These calculated values have been blurred a little, so none is exact

1. cubic Y2O3 (Ia-3), Si on Y's site next to Si on Y's site: approximate HSE06 (remark: the host may rearrange around Si_Y–Si_Y(0); the host may rearrange around Si_Y–Si_Y(-2)) (0/2-) level relative to the valence band maximum 4.33 eV
2. sapphire (alumina), defect pair of a C-for-Al substitution and a Ge-for-Al substitution: approximate HSE06 (remark: C_Al–Ge_Al(-2) has rearranged away from the named sites; the host may rearrange around C_Al–Ge_Al(-2)) binding energy E<sub>b</sub> (positive means attraction) for C<sub>Al</sub><sup>-</sup> + Ge<sub>Al</sub><sup>-</sup> ⇌ (C<sub>Al</sub>–Ge<sub>Al</sub>)<sup>2-</sup> 1.72 eV